Surrogate-model predictions

According to ML-predicted HSE06 hybrid DFT, a nearest-neighbor N_{O}–Sc_{Hf} pair in HfO2 [No. 29] has a binding energy (positive if they attract) (N_O(+1) + Sc_Hf(-1) → N_O–Sc_Hf(0)) of 0.36 eV.